Output of a DFT surrogate for materials that may not exist.

a-Al2O3–CuHf interface
functional: ML-r²SCAN
remark: a learned potential made the glass; this method failed a lab check
effective work function of the metal on the dielectric: 3.7 eV